Estimates for ideal, clean interfaces

When TaN(10-11) (P-6m2)/hexagonal Tc(0001) is calculated with surrogate r2SCAN+rVV10, the ideal work of separation is 4.59 J m-2. We ran surrogate r2SCAN+rVV10 on face-centered cubic Al(111)/cubic YB12(110) and found that its ideal work of separation is 2.48 J m-2. We ran surrogate r2SCAN+rVV10 on Pm-3m TiRe(110) on Im-3m W(111) and found that its ideal work of separation is 5.11 J m-2. We ran surrogate r2SCAN+rVV10 on Fm-3m Cu(110) on Fm-3m PbF2(110) (remark: this method failed a lab check: work of separation) and found that its ideal work of separation is 0.7 J m-2. When orthorhombic Nb5B6(010)/orthorhombic AlGaN2(010) [wurtzite (10-10)] is calculated with surrogate r2SCAN+rVV10 (remark: this method failed a lab check: work of separation), the ideal work of separation is 3.1 J m-2. When P63/mmc Zr(10-10) on Fm-3m YB12(110) is calculated with surrogate r2SCAN+rVV10, the ideal work of separation is 5.18 J m-2. We ran surrogate r2SCAN+rVV10 on I-42m Zr3GeO8(101) on F-43m ScPdSb(110) and found that its ideal work of separation is 1.89 J m-2. We ran surrogate r2SCAN+rVV10 on P63/mmc ScTe(10-13) on I4/mmm Pt2Si(101) and found that its ideal work of separation is 2.69 J m-2.